Surrogate-model predictions

| Formula | Space group | System | Theory | Migration barrier [eV] |
|---|---|---|---|---|
| diamond-cubic germanium | - | diffusion of germanium-site antimony via germanium vacancies, singly negative | surrogate DFT-HSE06 | 0.95 |
| CdTe | F-43m | Pd migration by the interstitial mechanism, zinc-blende, charge +1 | estimated DFT-r2SCAN | 0.31 |
| diamond-cubic silicon | - | diffusion of silicon-site nickel via silicon vacancies, net charge 0 | ML-estimated DFT-HSE06 | 1.25 |
| monoclinic hafnium oxide | - | titanium diffusing interstitially, singly positive | ML-estimated DFT-r2SCAN | 2.87 |